Rough figures, taken from calculations and perturbed at random.

For hexagonal MoTe2(0001) with a fluorite-type DyH2(111) overlayer (remark: this method failed a lab check: a barrier's change between two metals on one substrate; 4f levels left out), approximate r2SCAN+rVV10 with HSE06 band edges gives the Schottky barrier Φp as about 0.7 eV.
For rhombohedral RbErS2(10-14) with an orthorhombic Cu3Sn(100) overlayer (remark: this method failed a lab check: a barrier's change between two metals on one substrate; 4f levels left out), the Schottky barrier Φp expected from approximate r2SCAN+rVV10 with HSE06 band edges is 2.27 eV.
This section concerns Ge(110) contacted by LaIr2 (remark: this method failed its lab check), whose Schottky barrier Φp in approximate r2SCAN with HSE06 band edges is 0.10 eV.
As for diamond(001) contacted by Pt2Ge (remark: this method failed its lab check), the Schottky barrier Φp with approximate r2SCAN with HSE06 band edges comes out at about 1.2 eV.
For reference, the approximate r2SCAN with HSE06 band edges Schottky barrier Φp for ZnSe(001) contacted by Sb (remark: this method failed a lab check: a barrier's change between two contacts on one III–V crystal; this method failed a lab check: a barrier's change between two nitrides or other such compounds on Si or Ge) is 1.4 eV.
Turning to Rh on Si(110), the approximate r2SCAN with HSE06 band edges Schottky barrier Φp amounts to about 0.74 eV.
In the case of crystalline MoScN2 on amorphous HfO2 with 7 O/nm² between them (remark: a learned potential made the glass; doubtful), the Schottky barrier Φp from approximate r2SCAN with HSE06 band edges is about 3.69 eV.
Going by approximate r2SCAN with HSE06 band edges, the Schottky barrier Φp for Si(111) contacted by VNi2Ga (remark: this method failed its lab check) should be 0.5 eV.
[approximate r2SCAN with HSE06 band edges] The Schottky barrier Φp for Sr on ZnO(000-1) (remark: this method failed its lab check) is 2.46 eV.
Approximate r2SCAN with HSE06 band edges predicts the Schottky barrier Φp for NbY/Al2O3 (remark: a learned potential made the glass; doubtful) to be 4.3 eV.
For rhombohedral InGaZnO4(11-20) with a TiSi2(001) [Cmcm] overlayer (remark: this method failed a lab check: a barrier's change between two metals on one substrate), the Schottky barrier Φp at the approximate r2SCAN+rVV10 with HSE06 band edges level of theory is about 3.0 eV.
Using approximate r2SCAN with HSE06 band edges, we find that the Schottky barrier Φp for Ge(111) contacted by ErSb (remark: this method failed its lab check; 4f levels left out) is about 0.36 eV.
The approximate r2SCAN with HSE06 band edges result for the Schottky barrier Φp of largely disordered MgSc/HfO2, with 4.5 interfacial O atoms per nm² (remark: a learned potential made the glass; doubtful) is about 4.6 eV.
The approximate r2SCAN with HSE06 band edges Schottky barrier Φp for O-terminated diamond(111) contacted by Be (remark: this method failed its lab check) is 5.3 eV.
